All values below are estimates from a machine-learned model of what the named method would give, not calculations or measurements. Some random noise has been added.

Based on ML-predicted r2SCAN+rVV10, the relaxed work of separation (impurity left on the energetically preferred surface) for Sr-ended orthorhombic perovskite-type SrHfO3(101) covered first with an amount of S equivalent to 0.39 ML and then with Co(0001) (remark: this method failed a lab check: a work of adhesion's change between two substrates) is estimated at 0.67 J/m².
ML-predicted HSE06 predicts the neutral-pair binding energy (positive when the pair is more stable than its separate neutral parts) for the Mo_i defect adjacent to an interstitial B atom in TiO2 (I41/amd) to be -0.18 eV.
Checked the ML-predicted HSE06 binding energy of the added interstitial for the complex formed when interstitial Hf joins a single SV defect in germanium (remark: all defects neutral) and got 3.76 eV.
The ML-predicted HSE06 binding energy (separated minus paired, all defects neutral) for an added F atom on top of the layer immediately neighbouring the Mn adatom in monolayer MoS2 is about 4.63 eV.
Evaluating the binding energy of the added interstitial for the vacancy-dopant cluster Se3V in Si with Sc at an interstitial site attached (remark: all defects neutral) with ML-predicted HSE06 gives 2.0 eV.
If you need the neutral-pair binding energy for Ti at an interstitial site with one Pd atom in place of a host Ge atom as its nearest neighbour in Ge, ML-predicted HSE06 gives about 2.3 eV.
Next is N on the Ge sublattice at the interface of MoSi2 on Ge(111) (remark: an idealized interface), where ML-predicted r2SCAN puts the minimum segregation energy (interface minus semiconductor interior, at the most favourable site) at about -0.87 eV.
Applied to SnO (P4/nmm) containing an extra Hf atom between lattice sites and an extra Cu atom between lattice sites as nearest neighbours, ML-predicted HSE06 gives the pair dissociation energy (energy needed to split the neutral pair into isolated neutral defects) as -0.2 eV.
For rock salt-type ZrC(110) covered first with 6.4 atoms of O per square nanometre and then with W(110) (remark: this method has passed no lab check, and failed one on pairs that react), ML-predicted r2SCAN+rVV10 gives the film-substrate work of separation (including relaxation, with the impurity remaining on the surface where it is more stable) as 2.9 J/m².
The ML-predicted HSE06 functional places the binding energy (energy released when two neutral defects form a neutral pair) for Zn occupying one Si site adjacent to a single Nb atom replacing Si in Si (Fd-3m) at 1.4 eV.
The predicted neutral complex binding energy for the Si monovacancy in orthorhombic Si2N2O after capturing Ag at an interstitial site, using ML-predicted HSE06, is about 6.68 eV.
The ML-predicted HSE06 functional places the defect binding energy (pair and separate parts all uncharged, positive means bound) for the Ni interstitial next to the N-on-Si substitution in silicon at about 0.8 eV.
The relaxed separation work obtained with ML-predicted r2SCAN+rVV10 for the interface between Na(110) and litharge-type SnO(001) containing Si at a coverage of 1.00 ML (remark: this method failed a lab check: a work of adhesion's change between two substrates) is 0.5 J/m2.
